Machine-learning estimates, not calculations

## InP, Se$_{P}$–Ga$_{P}$ complex
surrogate DFT-HSE06 results
binding energy (positive if they attract) (between neutral defects): 0.92 eV

## InGaZnO$_{4}$ in P2/m, monoclinic, Nb$_{Ga}$–Nb$_{Ga}$ complex, an ordered alloy
ML-estimated DFT-HSE06 results
binding energy (positive if they attract) (Fermi level at mid-gap): -0.91 eV

## alpha-quartz SiO2 in P3221, N on O's site next to O on Si's site
estimated DFT-HSE06 results
binding energy (positive if they attract) (between neutral defects): 2.98 eV

## Si, Ga$_{Si}$–B$_{Si}$ complex
surrogate DFT-HSE06 results
binding energy (positive if they attract) (B_Si(-1) + Ga_Si(-1) + h⁺ → B_Si–Ga_Si(-1)): -0.02 eV

## HfZrO4 in Pc, Te on O's site next to W on Hf's site, an ordered alloy
ML-predicted DFT-HSE06 results
binding energy (positive if they attract) (Fermi level at mid-gap): 0.99 eV

## wurtzite GaN in P63mc, interstitial C next to interstitial Li
estimated DFT-HSE06 results
binding energy (positive if they attract) (C_i(-1) + Li_i(+1) → C_i–Li_i(0)): 1.26 eV

## rutile SnO2 in P42/mnm, As on O's site next to N on O's site
estimated DFT-HSE06 results
binding energy (positive if they attract) (As_O(+5) + N_O(0) → As_O–N_O(+5)): 1.79 eV

## GaP, V$_{P}$–Cl$_{P}$ complex
surrogate DFT-HSE06 results
binding energy (positive if they attract) (Cl_P(0) + v_P(-1) → Cl_P–v_P(-1)): 1.33 eV

## 4H-SiC, Zn$_{Si}$–Be$_{Si}$ complex
ML-estimated DFT-HSE06 results
binding energy (positive if they attract) (Be_Si(-1) + Zn_Si(-2) → Be_Si–Zn_Si(-3)): -0.54 eV

## alpha-Al$_{2}$O$_{3}$, Y$_{Al}$–As$_{Al}$ complex
ML-predicted DFT-HSE06 results
binding energy (positive if they attract) (Fermi level at the conduction band's bottom): 0.74 eV

## h-BN in P6$_{3}$/mmc, hexagonal, Si$_{B}$–Ga$_{N}$ complex
estimated DFT-HSE06 results
binding energy (positive if they attract) (between neutral defects): 2.24 eV

## quartz-type GeO$_{2}$, F$_{i}$–Ga$_{Ge}$ complex
ML-DFT-HSE06 results
binding energy (positive if they attract) (between neutral defects): 1.13 eV

## monoclinic ZrO2 in P21/c, La on Zr's site next to P on O's site
ML-predicted DFT-HSE06 results
binding energy (positive if they attract) (La_Zr(-1) + P_O(+1) → La_Zr–P_O(0)): 0.73 eV

## wurtzite BeO in P63mc, Fe on Be's site next to P on O's site
surrogate DFT-HSE06 results
binding energy (positive if they attract) (Fe_Be(+1) + P_O(0) → Fe_Be–P_O(+1)): 2 eV

## beta-Si$_{3}$N$_{4}$, H$_{i}$–N$_{Si}$ complex
estimated DFT-HSE06 results
binding energy (positive if they attract) (N_Si(+1) + H_i(+1) → N_Si–H_i(+2)): 0.01 eV

## GaAs, Mo$_{Ga}$–Ga$_{As}$ complex
ML-estimated DFT-HSE06 results
binding energy (positive if they attract) (Ga_As(-1) + Mo_Ga(+1) → Ga_As–Mo_Ga(0)): 1.55 eV

## bixbyite In$_{2}$O$_{3}$, vanadium in an interstitial position neighboring a Hf-for-In substitution
estimated DFT-HSE06 results
binding energy (positive if they attract) (Fermi level at mid-gap): -1.07 eV

## AlN, Cl$_{i}$–Sn$_{Al}$ complex
ML-predicted DFT-HSE06 results
binding energy (positive if they attract) (Sn_Al(+1) + Cl_i(-1) → Sn_Al–Cl_i(0)): 0.94 eV

## zinc-blende Si$_{0.5}$Ge$_{0.5}$, O$_{i}$–Sc$_{Si}$ complex, an ordered alloy
ML-estimated DFT-HSE06 results
binding energy (positive if they attract) (Fermi level at mid-gap): 0.35 eV

## hexagonal La2O3 in P-3m1, Si on La's site next to interstitial vanadium (V, which isn't a vacancy)
surrogate DFT-HSE06 results
binding energy (positive if they attract) (Si_La(-1) + vanadium_i(-1) → Si_La–vanadium_i(-2)): 1.5 eV

## rutile TiO$_{2}$, Zn$_{Ti}$–I$_{O}$ complex
ML-estimated DFT-HSE06 results
binding energy (positive if they attract) (I_O(+3) + Zn_Ti(0) → I_O–Zn_Ti(+3)): 1.16 eV

## 2H-WSe2 in P63/mmc, In on W's site next to Si on Se's site
ML-DFT-HSE06 results
binding energy (positive if they attract) (In_W(0) + Si_Se(0) → In_W–Si_Se(0)): 0.66 eV

## zircon-type ZrSiO$_{4}$, W$_{Zr}$–Sn$_{Zr}$ complex
ML-estimated DFT-HSE06 results
binding energy (positive if they attract) (Sn_Zr(0) + W_Zr(+2) → Sn_Zr–W_Zr(+2)): 0.05 eV

## beta-Ga$_{2}$O$_{3}$ in C2/m, monoclinic, Nb$_{Ga}$–Al$_{Ga}$ complex
surrogate DFT-HSE06 results
binding energy (positive if they attract) (between neutral defects): 0.01 eV